Estimates for ideal, clean interfaces

P63/m Ti3Se4(10-10) on Pm-3m KZnF3(110); surrogate r2SCAN+rVV10 (remark: this method failed a lab check: work of separation); W_sep: 1.1 J/m^2
Bi(0001) on MoO2(010) (tugarinovite structure); surrogate r2SCAN+rVV10 (remark: this method has passed no lab check, and failed one on pairs that react); W_sep: 0.4 J/m^2
P21/m ZrS3(001) on R-3m Sr2NI(0001); surrogate r2SCAN+rVV10; W_sep: 0.1 J/m^2
Ru2Si(010)/Ba2ZnBi2(011); surrogate r2SCAN+rVV10 (remark: this method failed a lab check: work of separation); W_sep: 2 J/m^2
Ta3B2(111)/Pt2Te3(0001); surrogate r2SCAN+rVV10; W_sep: 2 J/m^2
LaGa2(0001)/Ti2InN(0001); surrogate r2SCAN+rVV10; W_sep: 3.9 J/m^2
IrO2(101)/ZrW2(111); surrogate r2SCAN+rVV10; W_sep: 6 J/m^2
TeO3(01-12)/BaCl2(001); surrogate r2SCAN+rVV10; W_sep: 0.8 J/m^2
Fd-3m SrPd2(111) on Cmcm NiB(010); surrogate r2SCAN+rVV10; W_sep: 2.3 J/m^2
Nb(110) on N-ended TaN(10−12) (tungsten carbide structure); surrogate r2SCAN+rVV10 (remark: this method has passed no lab check, and failed one on pairs that react); W_sep: 3.8 J/m^2
HoTe(100)/TiSb2(101); surrogate r2SCAN+rVV10; W_sep: 1.2 J/m^2
Ag(111)/PbClF(001); surrogate r2SCAN+rVV10 (remark: this method failed a lab check: work of separation); W_sep: 0.4 J/m^2